Estimated by a model fitted to DFT

Q: What does ML-HSE06 give for the first-neighbour pair formed by Re on the Al sublattice and the Si-on-Al substitution in θ-Al2O3?
A: The binding energy (positive if they attract) (Re_Al(-1) + Si_Al(-1) → Re_Al–Si_Al(-2)) is 0.39 eV.

Task: estimate the estimated HSE06 result for Ca on the Si sublattice paired with the H_i defect at nearest-neighbour distance in α-quartz SiO2.
Answer: energy gain upon Ca_Si(-2) + H_i(+1) → Ca_Si–H_i(-1) 3.71 eV

Q: What does ML-predicted HSE06 give for the 1NN complex of Mg occupying one B site with Mo on the B sublattice in cubic BN?
A: The binding energy (positive if they attract) (Mg_B(-1) + Mo_B(+1) → Mg_B–Mo_B(0)) is 1.08 eV.

Task: estimate the surrogate HSE06 result for B at a site normally held by In next to the Y-on-In substitution in bixbyite In2O3.
Answer: fixed-charge binding energy (q = +1) 0.36 eV

Task: estimate the ML-estimated HSE06 result for the B_Y-W_Y complex in cubic Y2O3 (Ia-3).
Answer: binding energy (Fermi level at mid-gap) 0.92 eV

Q: What does ML-HSE06 give for the Zn_Si substitutional defect immediately neighbouring Cd at a site normally held by Si in diamond cubic Si (Fd-3m)?
A: The pair binding energy for a Fermi level at mid-gap is 1.5 eV.

Task: estimate the ML-predicted HSE06 result for one Cd atom in place of a host Hf atom adjacent to As substituting for O in HfO2 (Pca21).
Answer: binding energy (positive if they attract) (As_O(+1) + Cd_Hf(-2) → As_O–Cd_Hf(-1)) 1.1 eV

Task: estimate the surrogate HSE06 result for Sc substituting for Zn paired with Y in place of one Zn atom in wurtzite ZnO.
Answer: stabilization energy of the pair in Sc_Zn(+1) + Y_Zn(+1) → Sc_Zn–Y_Zn(+2) -0.4 eV

Task: estimate the surrogate HSE06 result for Mo occupying one Sr site immediately neighbouring a single Ca atom replacing Sr in tetragonal SrTiO3 (I4/mcm).
Answer: pair binding energy for a Fermi level at the conduction band's bottom -0.11 eV

Task: estimate the ML-HSE06 result for a complex of P substituting for Si and a Re atom occupying a C site in 4H-SiC.
Answer: binding energy (attraction positive) for P_Si(+1) + Re_C(+2) → P_Si–Re_C(+3) -0.56 eV

Task: estimate the ML-estimated HSE06 result for Sn on Ga's site next to interstitial Li in monoclinic Ga2O3.
Answer: complex binding energy, Sn_Ga(+1) + Li_i(+1) → Sn_Ga–Li_i(+2) -0.39 eV

Task: estimate the surrogate HSE06 result for a nearest-neighbor pair of an Al vacancy and a Zr_Al substitution in zinc-blende AlAs.
Answer: neutral binding energy 1.83 eV

Q: What does ML-predicted HSE06 give for Si on Ga's site next to interstitial Be in wurtzite GaN?
A: The stabilization energy of the pair in Si_Ga(+1) + Be_i(+2) → Si_Ga–Be_i(+3) is -0.97 eV.

Q: What does ML-estimated HSE06 give for a missing Hf atom beside an Al_Zr substitution in HfZrO4 (Pc) (an ordered alloy)?
A: The binding energy (positive if they attract) (Fermi level at mid-gap) is -0.07 eV.

Q: What does ML-predicted HSE06 give for the Fe_Al-N_i complex in wurtzite AlN (P63mc)?
A: The equilibrium binding energy at the valence band's top is 0.11 eV.

Q: What does surrogate HSE06 give for a single Ga atom replacing Si and one Ti atom in place of a host Si atom side by side in β-Si3N4?
A: The defect-pair binding energy for Ga_Si(0) + Ti_Si(0) → Ga_Si–Ti_Si(0) is 0.04 eV.

Task: estimate the ML-predicted HSE06 result for the nearest-neighbour pair of a single Te atom replacing Ge and O substituting for Ge in diamond-cubic Ge (Fd-3m).
Answer: neutral complex dissociation energy 2.4 eV

Q: What does estimated HSE06 give for Y on Zr's site next to interstitial Cr in monoclinic ZrO2 (P21/c)?
A: The neutral-state association energy is 3.87 eV.

Task: estimate the ML-predicted HSE06 result for a complex of Cu at an interstitial site and the Ti-on-Ce substitution at nearest-neighbour separation in fluorite CeO2.
Answer: binding energy (positive if they attract) (Ti_Ce(-1) + Cu_i(+1) → Ti_Ce–Cu_i(0)) 1.11 eV